Within ML-r2SCAN and r2SCAN+rVV10, AgAlIn4Se8 (space group P-42m) is found to have an electronic polarizability αe of 60.5 Å³ per formula unit.

InSbTe (space group C2/m) was studied in ML-HSE06, where its electronic polarizability αe equals 19.1 Å³ per formula unit.

ICu(SeO4)2 (space group C2/m) was studied in ML-r2SCAN+U and HSE06, where its electronic polarizability αe equals 22.3 Å³ per formula unit.

Within ML-r²SCAN, C18H18Cl2N2O2 (space group P-1) is found to have an electronic polarizability αe of 20.5 Å³ per formula unit.

Within ML-HSE06, ThSe2 (space group P63mc) is found to have an electronic polarizability αe of 14.0 Å³ per formula unit.

BiGaO3 (space group Pm-3m) was studied in ML-r²SCAN, where its electronic polarizability αe equals 8.7 Å³ per formula unit.

Within ML-r2SCAN and HSE06, CsPd(SO4)2 (space group P-1) is found to have an electronic polarizability αe of 21.7 Å³ per formula unit.

Within ML-PBEsol+U, CuZnF5 (space group P-1) is found to have an electronic polarizability αe of 9.6 Å³ per formula unit.

Within ML-HSE06, Mo4O24S3Te3 (space group R-3) is found to have an electronic polarizability αe of 53.5 Å³ per formula unit.

Within ML-r²SCAN, NaAuO2 (space group Pmmm) is found to have an electronic polarizability αe of 7.0 Å³ per formula unit.

BaSr2La6O12 (space group P-6) was studied in ML-r²SCAN, where its electronic polarizability αe equals 42.7 Å³ per formula unit.

Al4CdP4S (space group P2_1/m) was studied in ML-r2SCAN and r2SCAN+rVV10, where its electronic polarizability αe equals 34.4 Å³ per formula unit.

Ga4O8Ti (space group C2/m) was studied in ML-HSE06, where its electronic polarizability αe equals 16.6 Å³ per formula unit.

Within ML-r2SCAN+U and HSE06, Sr2CrNpO6 (space group P-1) is found to have an electronic polarizability αe of 17.4 Å³ per formula unit.

Within ML-HSE06, As5LaSi3 (space group Pnma) is found to have an electronic polarizability αe of 40.8 Å³ per formula unit.

Within ML-HSE06, Co2F6Sn (space group P-31m) is found to have an electronic polarizability αe of 10.7 Å³ per formula unit.

Within ML-HSE06, Nb2O5 (space group Pbam) is found to have an electronic polarizability αe of 12.7 Å³ per formula unit.

Within ML-r2SCAN and r2SCAN+rVV10, Al5AuO8 (space group P-42m) is found to have an electronic polarizability αe of 17.6 Å³ per formula unit.

Within ML-r²SCAN, KMg(CO3)F (space group P-62m) is found to have an electronic polarizability αe of 6.29 Å³ per formula unit.

Within ML-HSE06, As3Ir (space group Im-3) is found to have an electronic polarizability αe of 15.5 Å³ per formula unit.

As2MgNiO7 (space group P-1) was studied in ML-r2SCAN and HSE06, where its electronic polarizability αe equals 12.6 Å³ per formula unit.

Within ML-HSE06, Ga2S3 (space group Cm) is found to have an electronic polarizability αe of 15.3 Å³ per formula unit.

Within ML-r2SCAN and r2SCAN+rVV10, Ga4Te3 (space group Pnnm) is found to have an electronic polarizability αe of 37.2 Å³ per formula unit.

Al7F24O2ScSn (space group P1) was studied in ML-r²SCAN, where its electronic polarizability αe equals 23.5 Å³ per formula unit.

ZrNb(PO4)3 (space group R3c) was studied in ML-r²SCAN, where its electronic polarizability αe equals 24.5 Å³ per formula unit.

Within ML-r²SCAN, Al10Ge3O25Sn2 (space group P2_1/c) is found to have an electronic polarizability αe of 37.7 Å³ per formula unit.

FeO6Si2Sr (space group C2/c) was studied in ML-HSE06, where its electronic polarizability αe equals 11.5 Å³ per formula unit.

Within ML-r²SCAN, Gd2O2Te (space group I4/mmm) is found to have an electronic polarizability αe of 15.5 Å³ per formula unit.

Within ML-r²SCAN, AsGe2P3Zn2 (space group C2) is found to have an electronic polarizability αe of 30.8 Å³ per formula unit.

WOCl3 (space group P212121) was studied in ML-HSE06, where its electronic polarizability αe equals 13.5 Å³ per formula unit.

Within ML-HSE06, CuF4Na (space group P2_1/c) is found to have an electronic polarizability αe of 5.90 Å³ per formula unit.